Surrogate-model predictions

ML-estimated r²SCAN+rVV10 predicts that TmIn3(110) on hexagonal YSi2(10-11) has a separation work of 1.6 J/m2.

ML-estimated r²SCAN+rVV10 gives Si(100) on Ba2PbO4(001) a separation work of 2.4 J/m2.

ML-estimated r²SCAN+rVV10 predicts that Pbam Bi2Al4O9(001) on P4/nmm ThOS(001) has a separation work of 0.5 J/m2.

ML-estimated r²SCAN+rVV10 predicts that an Al(111) coating on α-MoB-structured WB(110) (remark: this method has passed no lab check, and failed one on pairs that react) has an ideal work of separation (W_sep) of 2.7 J/m2.

ML-estimated r²SCAN+rVV10 gives Co2MnAl(100) on HfN(100) a separation work of 3 J/m2.

ML-estimated r²SCAN+rVV10 predicts that a V(110) coating on fluorite-structured SrF2(110) (remark: this method failed a lab check: a work of adhesion's change between two substrates) has an ideal work of separation (W_sep) of 0.8 J/m2.

ML-estimated r²SCAN+rVV10 gives V8N(100) on MnAl(001) a separation work of 4.7 J/m2.

ML-estimated r²SCAN+rVV10 predicts that Fd-3m LaRu2(110) on P21/c Ba2TiO4(10-1) (remark: this method failed a lab check: work of separation) has a separation work of 1.6 J/m2.

ML-estimated r²SCAN+rVV10 predicts that Mo2N(101) on TaB2(10-12) has a separation work of 4.7 J/m2.

ML-estimated r²SCAN+rVV10 predicts that YB4(100) on LaPb3(100) has a separation work of 1.8 J/m2.

ML-estimated r²SCAN+rVV10 predicts that FeSn(20-21) on MnTe(10-10) (remark: this method failed a lab check: work of separation) has a separation work of 0.9 J/m2.

ML-estimated r²SCAN+rVV10 gives I4/mmm La2BiO2(101) on R-3m Cs2O(0001) (remark: this method failed a lab check: work of separation) a separation work of 0.3 J/m2.

ML-estimated r²SCAN+rVV10 predicts that MoB2(01-12) on Tb(0001) has a separation work of 3.9 J/m2.

ML-estimated r²SCAN+rVV10 gives P213 CoSi(110) on Pm-3m PdCu3(110) a separation work of 3.4 J/m2.

ML-estimated r²SCAN+rVV10 gives Fm-3m Au(110) on P63/mmc Be(0001) a separation work of 2.7 J/m2.

ML-estimated r²SCAN+rVV10 gives P63/mmc ZrNi3(10-10) on P63/mmc Ho(0001) a separation work of 3.8 J/m2.

ML-estimated r²SCAN+rVV10 predicts that Cu(111) on tetragonal PbTiO3(210) (remark: this method failed a lab check: work of separation) has a separation work of 1.2 J/m2.

ML-estimated r²SCAN+rVV10 predicts that V3Sn(100) on LiNbO2(0001) (remark: this method failed a lab check: work of separation) has a separation work of 1.2 J/m2.

ML-estimated r²SCAN+rVV10 predicts that Fd-3m C(110) on F-43m TiPtSn(110) has a separation work of 3.8 J/m2.

ML-estimated r²SCAN+rVV10 predicts that Ca(110) on ZrRu(110) has a separation work of 2 J/m2.

ML-estimated r²SCAN+rVV10 gives TiAl(101) on TiSi2(010) (C49 structure) (remark: this method has passed no lab check, and failed one on pairs that react) an ideal work of separation (W_sep) of 3.7 J/m2.

ML-estimated r²SCAN+rVV10 predicts that P63/mmc La(0001) on Ibam Ti6Ge5(010) has a separation work of 2.7 J/m2.

ML-estimated r²SCAN+rVV10 gives GdScO3(110) on BaCu2O2(100) a separation work of 1.5 J/m2.

ML-estimated r²SCAN+rVV10 predicts that PdS(001) on Ba2ZrO4(001) has a separation work of 1.1 J/m2.